# A fitted model's guesses for materials that may not exist

| Formula | Method | Remark | W_sep [J/m^2] |
|---|---|---|---|
| PrHg(100) [Pm-3m] deposited on K2Te(111) [Fm-3m], coincidence cell 3 | ML-r2SCAN+rVV10 | this method failed a lab check | 0.5 |
| Ta2C(10-10) [P-3m1] deposited on Mg3P2O8(011) [P2_1/c] | ML-r2SCAN+rVV10 | this method failed a lab check | 1.3 |